Formula & Space group & Case & Method & E$_f$ (close antisite pair) [eV] \\
\hline
Mg2Ir5SiB2 & P4/mbm & Si and Mg on each other's sites, charge: 0 & ML-DFT (r2SCAN) & 2.6 \\
Mg$_3$SnTe$_4$ & P$\bar{6}$m2, No. 187 & Mg–Sn antisite pair, charge: 0 & ML-r2SCAN+rVV10 & -0.1 \\
EuPtGa & Pnma & Ga and Pt on each other's sites, charge: 0 & ML-DFT (r2SCAN) & 1.0 \\
AuRh$_3$Y$_4$ & P4/mmm, No. 123 & Au–Y antisite pair, charge: 0 & ML-DFT (r2SCAN) & 2.2 \\
AlO$_5$SbSr$_2$ & Pc, No. 7 & Al–Sr antisite pair, charge: 0 & ML-r2SCAN+U & 3.6 \\
Cd$_2$P$_4$SiSn & I$\bar{4}$, No. 82 & Sn–Si antisite pair, charge: 0 & ML-r2SCAN+rVV10 & 0.1 \\
Ba6SnO8 & Fm-3m & Ba and Sn on each other's sites, charge: 0 & ML-DFT (r2SCAN) & 2.4 \\
AlInSb$_2$ & I$\bar{4}$2d, No. 122 & Al–In antisite pair, charge: 0 & ML-DFT (r2SCAN) & 0.1 \\
Te3SeO8 & P-1 & O and Se on each other's sites, charge: 0 & ML-r2SCAN+rVV10 & 6.2 \\
ZnTiO$_3$ (zinc metatitanate) & Imma, No. 74 & Ti–Zn antisite pair, charge: 0 & ML-r2SCAN+U & 0.5 \\
GaIn$_3$P$_4$ & P$\bar{4}$3m, No. 215 & In–Ga antisite pair, charge: 0 & ML-DFT (r2SCAN) & -0.1 \\
FeGaRu$_2$ & Fm$\bar{3}$m, No. 225 & Ga–Fe antisite pair, charge: 0 & ML-DFT (r2SCAN) & 0.3 \\
Al$_2$As$_4$Cd$_3$ & C2/c, No. 15 & Al–Cd antisite pair, charge: 0 & ML-r2SCAN+rVV10 & 0.7 \\
Ca$_2$FFeO$_3$ & P4/nmm, No. 129 & Fe–Ca antisite pair, charge: 0 & ML-r2SCAN+U & 2.9 \\
CaO$_6$Ra$_3$Rh & R$\bar{3}$c, No. 167 & Ra–Ca antisite pair, charge: 0 & ML-DFT (r2SCAN) & 2.1 \\
PdTe$_{15}$Zn$_{15}$ & Pmm2, No. 25 & Pd–Te antisite pair, charge: 0 & ML-r2SCAN+rVV10 & 2.4 \\